Estimates, from a fitted model

For each compound: ML-estimated band gap [electron volts]; ML-estimated Debye temperature [K]; ML-estimated formation enthalpy per atom [eV/atom]; ML-estimated atomic volume [Å³]
H5PbIn2SBrN6 | 2.4, 234, -0.09, 13.96
Mn0.01Zn0.99S (manganese zinc sulfide) | 3.7, 339, -1.1, 19.85
Ag2Ga0.2In0.8AlSe4 | 1.9, 191, -0.60, 25.3
OsSnSrK2S6 | 1.5, 207, -1.1, 25.7
Hg3Bi2S2Cl7.2I0.8 | 3.0, 135, -0.77, 27.4
Ba0.94Y0.06TiO3 (barium yttrium titanium oxide) | 3.2, 423, -3.5, 12.87
Gd0.15La0.85NCl | 3.1, 285, -2.1, 20.3
K3Nb2RhSe11 (potassium niobium rhodium selenide) | 1.3, 166, -0.8, 27.6